Machine-learning estimates for known or invented materials

According to ML-r2SCAN, Ti24Si9.3O66.7 glass (remark: a learned potential made the glass) has a formation energy of -2.89 eV/atom.
At the ML-r2SCAN level, amorphous Si48Ti35La17 oxynitride with 11% N (remark: a learned potential made the glass) shows a formation energy of -2.89 eV/atom.
At the ML-r2SCAN+D3 level, germanium-selenium glass (26 at.% Ge and 74 at.% Se) (remark: a learned potential made the glass) shows a formation energy of -0.13 eV/atom.
According to ML-r2SCAN, amorphous Si88Mg12 oxynitride with 9% N (remark: a learned potential made the glass) has a formation energy of -2.71 eV/atom.
According to ML-r2SCAN+D3, gallium-germanium-arsenic-sulfur glass (4 at.% Ga, 5 at.% Ge, 22 at.% As and 69 at.% S) (remark: a learned potential made the glass) has a formation energy of -0.11 eV/atom.
At the ML-r2SCAN+D3 level, germanium-silicon-antimony-selenium-sulfur glass (36 at.% Ge, 6 at.% Si, 15 at.% Sb, 24 at.% Se and 19 at.% S) (remark: a learned potential made the glass) shows a formation energy of -0.13 eV/atom.
At the ML-r2SCAN level, amorphous Si71Al25Y4 oxynitride with 40% N (remark: a learned potential made the glass) shows a formation energy of -2.16 eV/atom.
According to ML-r2SCAN+D3, silicon-arsenic-tellurium-sulfur glass (12 at.% Si, 13 at.% As, 22 at.% Te and 53 at.% S) (remark: a learned potential made the glass) has a formation energy of -0.21 eV/atom.
According to ML-r2SCAN, La20.2Sc13.9Si8O40N18 glass (remark: a learned potential made the glass) has a formation energy of -2.79 eV/atom.
At the ML-r2SCAN+D3 level, arsenic-tellurium-selenium glass (46 at.% As, 49 at.% Te and 5 at.% Se) (remark: a learned potential made the glass) shows a formation energy of 0.12 eV/atom.
According to ML-r2SCAN, Si30.3Sc8.5O36.7N24.5 glass (remark: a learned potential made the glass) has a formation energy of -2.25 eV/atom.
At the ML-r2SCAN level, Si22.9La15.9O44.7N16.5 glass (remark: a learned potential made the glass) shows a formation energy of -2.75 eV/atom.
At the ML-r2SCAN+D3 level, gallium-antimony-sulfur glass (7 at.% Ga, 16 at.% Sb and 77 at.% S) (remark: a learned potential made the glass) shows a formation energy of -0.12 eV/atom.
At the ML-r2SCAN level, amorphous Se60Sc40 oxide (remark: a learned potential made the glass) shows a formation energy of -2.22 eV/atom.
According to ML-r2SCAN, amorphous Si71Tl29 oxynitride with 22% N (remark: a learned potential made the glass) has a formation energy of -2.17 eV/atom.
At the ML-r2SCAN+D3 level, germanium-silicon-arsenic glass (37 at.% Ge, 22 at.% Si and 41 at.% As) (remark: a learned potential made the glass) shows a formation energy of -0.15 eV/atom.
At the ML-r2SCAN+D3 level, gallium-silicon-tellurium-selenium glass (19 at.% Ga, 13 at.% Si, 61 at.% Te and 7 at.% Se) (remark: a learned potential made the glass) shows a formation energy of -0.14 eV/atom.
At the ML-r2SCAN+D3 level, aluminum-tellurium-sulfur glass (28 at.% Al, 5 at.% Te and 67 at.% S) (remark: a learned potential made the glass) shows a formation energy of -0.72 eV/atom.
At the ML-r2SCAN level, Si25.8Mg16.5O36.9N20.8 glass (remark: a learned potential made the glass) shows a formation energy of -2.20 eV/atom.
According to ML-r2SCAN, amorphous Ge62Ti38 oxynitride with 34% N (remark: a learned potential made the glass) has a formation energy of -1.82 eV/atom.
At the ML-r2SCAN level, Si29.6Y4.4O65.9 glass (remark: a learned potential made the glass) shows a formation energy of -3.01 eV/atom.
According to ML-r2SCAN+D3, silicon-selenium-sulfur glass (16 at.% Si, 51 at.% Se and 33 at.% S) (remark: a learned potential made the glass) has a formation energy of -0.21 eV/atom.
At the ML-r2SCAN level, Al17.3Si11.7La8.7O62.3 glass (remark: a learned potential made the glass) shows a formation energy of -3.23 eV/atom.
According to ML-r2SCAN, Si18.5Y13.1Al4.7O63.7 glass (remark: a learned potential made the glass) has a formation energy of -3.27 eV/atom.